# ML estimates for possibly hypothetical materials (not first-principles results)

Within ML-r²SCAN, PdCaF4 [P4_2mc] is found to have a bulk modulus B of 82 GPa.
Within an ML model of the study of adsorption in HSE06 (starting from r2SCAN's structures), the (001) surface of W5SiP2 [I4/mcm] is found to have an energy of adsorption of CO from the Heyd–Scuseria–Ernzerhof (HSE06) functional of -2.01 eV.